Surrogate-model predictions for materials that may not exist:

Formula & Theory & Electron injection barrier [eV] \\
\hline
Cr(110) on HfGeO4(112) (scheelite structure) & ML-r2SCAN+rVV10 with HSE06 band edges & 2.24 \\
Ta(110)/Y2SiO5(001) & ML-r2SCAN+rVV10 with HSE06 band edges & 2.47 \\
CuAu(101)/LaInO3(100) & ML-r2SCAN+rVV10 with HSE06 band edges & 1.82 \\
Mo(110) on Sr2TiO4(001) (K2NiF4 structure) & ML-r2SCAN+rVV10 with HSE06 band edges & -0.08 \\
TiAl(101)/YAlO3(010) & ML-r2SCAN+rVV10 with HSE06 band edges & 3.35 \\
NiAl(110)/HfGeO4(001) & ML-r2SCAN+rVV10 with HSE06 band edges & 1.73 \\
Sb(0001)/corundum-structured Al2O3(0001) & ML-r2SCAN+rVV10 with HSE06 band edges & 5.50 \\
Zr(0001)/corundum-structured Al2O3(11−20) & ML-r2SCAN+rVV10 with HSE06 band edges & 2.76 \\